Surrogate-model predictions for possibly hypothetical materials:

formula & space group & method & heat of formation [eV per atom] \\
\hline
monoclinic Ba2La2InGe2Pt8 & C2/m & ML-DFT (r2SCAN) & -0.9 \\